# Properties predicted by machine learning for possibly hypothetical materials (not first-principles results)

Formula  Symmetry  Method  Static dielectric constant
tin ruthenium oxide (Sn7RuO16)  C2  ML-r2SCAN meta-GGA  14.0
NaMgPO4  P63  ML-r2SCAN meta-GGA  5.33
potassium neodymium neptunium oxide (K2Nd2NpO7)  I-42m  ML-r²SCAN and HSE06  13.8
lithium iron sulfide (LiFeS2)  Pna21  ML-r²SCAN+U, with HSE06's ε∞  8.2
barium calcium arsenide (Ba2CaAs2)  Ibam  ML-r²SCAN and r²SCAN+rVV10  19.9
strontium hafnium tin sulfide (SrHfSnS5)  Cm  ML-r2SCAN meta-GGA  21.9
Li2Cr2SiSnS8  Imma  ML-r²SCAN and PBEsol+U  12.0
CaZnGeO4·H2O  Cc  ML-r2SCAN meta-GGA  8.1